Surrogate-model predictions for real and hypothetical materials.

With ML-r2SCAN, we obtain for V6CdSi (Pmna) a bulk modulus K of 142 GPa.
With ML-r2SCAN, we obtain for tetragonal Zr2Tb2O5S2 (I4/mmm, no. 139) a bulk modulus K of 139 GPa.
Calculations on hexagonal SnTiLiFr3S8 (P6322, no. 182) with ML-r2SCAN yield a bulk modulus K of 20.2 GPa.
Calculations on triclinic Ti5SiMo3Pt2 (P-1, no. 2) with ML-r2SCAN yield a bulk modulus K of 197 GPa.
With ML-r²SCAN+rVV10, we obtain for Ba2In2Bi3 (C2/m) a bulk modulus K of 31.1 GPa.
Calculations on rhombohedral Hf4ScS8 (R-3m, no. 166) with ML-r²SCAN+rVV10 yield a bulk modulus K of 72 GPa.
Calculations on tetragonal LaCa2SbN (P4/mmm, no. 123) with ML-r2SCAN yield a bulk modulus K of 67 GPa.
Calculations on BaRuZn2Si (P4/mmm) with ML-r2SCAN yield a bulk modulus K of 81 GPa.